Surrogate-model predictions (not first-principles results)

We ran ML-r2SCAN+rVV10 with HSE06 band edges on a CaI$_2$(0001)/PbZrO$_3$(100) junction and found that its valence offset (film less substrate) is -1.5 eV.

When Fm-3m GeTe(100) on F-43m InP(100) is calculated with ML-r2SCAN+rVV10 with HSE06 band edges, the valence offset (film less substrate) is 1.0 eV.

We ran ML-r2SCAN+rVV10 with HSE06 band edges on P4mm PbTiO3(100) on Cmm2 V2MoO8(010) and found that its valence offset (film less substrate) is 0.7 eV.

We ran ML-r2SCAN+rVV10 with HSE06 band edges on a Bi$_2$O$_2$Te(112)/TiO$_2$(100) (P4$_2$/mnm) junction and found that its valence offset (film less substrate) is 2.9 eV.

We ran ML-r2SCAN+rVV10 with HSE06 band edges on a Ba$_4$As$_2$O(101)/AuBr(001) junction, lattice match 2 and found that its valence offset (film less substrate) is 1.4 eV.

We ran ML-r2SCAN+rVV10 with HSE06 band edges on a Sb$_2$Se$_3$(100)/tetragonal ZrO$_2$(001) junction and found that its valence offset (film less substrate) is 2.9 eV.

When a LiCl(100)/BAs(110) junction is calculated with ML-r2SCAN+rVV10 with HSE06 band edges, the valence offset (film less substrate) is -2.9 eV.

When a SiO$_2$(110) (I$\bar{4}$2d)/Mg$_4$Ta$_2$O$_9$(0001) junction is calculated with ML-r2SCAN+rVV10 with HSE06 band edges, the valence offset (film less substrate) is -1.4 eV.